crystal; symmetry; case; theory; result
ordered Mg0.5Cd0.5Te(102) slab; #122; -; ML-RPBE; E_ad of H using RPBE 1.62 eV
Ag9In7Li3Te30As14(11-23) slab; #166; -; ML-RPBE; E_ad of H using RPBE -0.13 eV
Hf3BSb2(010) slab; #71; -; ML-DFT-r2SCAN; meta-GGA (r2SCAN) adsorption energy for *N -1.58 eV
MgIn2S4; Fd-3m; (311) surface; ML-RPBE; E_ad of H using RPBE -0.33 eV
BiInZr5S6(001) slab; #12; -; an ML model of the study of adsorption in HSE06 (starting from r2SCAN's structures); E_ads of CO (HSE06) -0.29 eV
Rh2Co8Zn3La4(100) slab; #11; -; ML-RPBE; E_ad of S using RPBE -2.64 eV
Fe2NiIr; Cmcm; (001) surface; an ML model of the study of adsorption in HSE06 (starting from r2SCAN's structures); E_ads(H) from HSE06 -0.81 eV
Cu11Al7Sb5S23(001) slab; #6; -; an ML model of the study of adsorption in HSE06+D4 (starting from r2SCAN's structures); H adsorption energy (HSE06+D4) -0.31 eV
SnIn2Te(111) slab; #5; -; an ML model of the study of adsorption in HSE06 (starting from r2SCAN+rVV10's structures); E_ads(H) from HSE06 0.22 eV
Al3BiTe6(10-10) slab; #193; -; ML-DFT-r2SCAN; meta-GGA (r2SCAN) adsorption energy for *S -0.29 eV
Zr3Y8Sb6Se10(10-10) slab; #148; -; ML-RPBE; RPBE-calculated adsorption energy E_ads for OOH 2.01 eV
Mg3Mn3Sb8Ru2(110) slab; #10; -; ML-RPBE; E_ad of H using RPBE -0.12 eV
TiRh36Sn23; R3; (10-10) surface; ML-RPBE; E_ad of H using RPBE -0.52 eV
Fe16Se7(111) slab; #217; -; an ML model of the study of adsorption in HSE06+D4 (starting from r2SCAN+rVV10's structures); O adsorption energy (HSE06+D4) -0.12 eV
InV3F7(100) slab; #8; -; an ML model of the study of adsorption in HSE06+D4 (starting from r2SCAN's structures); H adsorption energy (HSE06+D4) 0.13 eV
Bi4Zr2CaSr(110) slab; #111; -; ML-BEEF-vdW, on RPBE's structures; adsorption energy ΔE_H calculated with the BEEF-vdW functional -0.03 eV